# Values estimated by a neural network (not first-principles results)

With ML-r2SCAN meta-GGA, we obtain for an isolated Rh impurity in Ca [Im-3m] a heat of solution from its element of -0.28 eV.
Calculations on Ba₃Nb₃O₆(BO₃)₂ [P-62m] with ML-r2SCAN meta-GGA yield a shear modulus of 59 GPa.
With ML-r2SCAN+rVV10, we obtain for Sr₄Ni [Cmce] a bulk modulus of 15.1 GPa.
Calculations on Y3Ga4Ge2 [P-62m] with ML-r2SCAN meta-GGA yield a shear modulus of 40.9 GPa.
With ML-r2SCAN meta-GGA, we obtain for the (112) surface of Li5Zr6Ti4N15 [C2/m] an ionization potential of 4.33 eV.
With ML-r2SCAN with HSE06 band edges, we obtain for the Seᵢ defect in MgSe [I-4] (remark: further charges may be stable) a transition level above valence band (0/-1) of 2.82 eV.
With ML-r2SCAN+rVV10 with HSE06 band edges, we obtain for the C_{Bi} defect in cubic antiperovskite Sr₃BiN (in the growth regime where the defect forms most readily) (remark: further charges may be stable) a formation energy with Fermi level in mid gap of 3.70 eV.
With ML-r2SCAN meta-GGA, we obtain for Al₄V₂O₁₁ [Pc] an estimated band gap of 2.39 eV.